Values estimated by a neural network for materials that may not exist (not first-principles results)

With ML-r2SCAN with hybrid band edges, we obtain for an amorphous TiₓZr₁₋ₓO₂ (x = 0.7) gate dielectric on 1L-MoTe₂ (remark: a learned potential made the glass; this method failed a lab check) an electron barrier of 0.15 eV.
With ML-r2SCAN with hybrid band edges, we obtain for an amorphous Si₀.₇In₀.₃O₁.₈₅ gate dielectric on germanium (remark: a learned potential made the glass; this method failed a lab check) an electron barrier of 1.90 eV.
With ML-r2SCAN with hybrid band edges, we obtain for an amorphous In₂Zn₂O₅ gate dielectric on 4H-SiC (remark: a learned potential made the glass; this method failed a lab check) an electron barrier of -1.85 eV.
With ML-r2SCAN with hybrid band edges, we obtain for an amorphous Zr₀.₉Al₀.₁O₁.₉₅ gate dielectric on germanium (remark: a learned potential made the glass; this method failed a lab check) an electron barrier of 2.20 eV.
Calculations on an amorphous lanthanum yttrium oxide gate dielectric on AlGaAs₂ with ML-r2SCAN with hybrid band edges (remark: a learned potential made the glass; this method failed a lab check) yield an electron barrier of 1.22 eV.
With ML-r2SCAN with hybrid band edges, we obtain for amorphous Al0.7Sc0.3O1.5 on GaN (remark: a learned potential made the glass; this method failed a lab check) an electron barrier of 2.37 eV.
With ML-r2SCAN with hybrid band edges, we obtain for amorphous Sc0.6Ho0.4O1.5 on AlGaAs2 (remark: a learned potential made the glass; this method failed a lab check; 4f levels left out) an electron barrier of 1.30 eV.
Calculations on an amorphous Al₀.₉Pr₀.₁O₁.₅ gate dielectric on 1L-MoTe₂ with ML-r2SCAN with hybrid band edges (remark: a learned potential made the glass; this method failed a lab check; 4f levels left out) yield an electron barrier of 1.75 eV.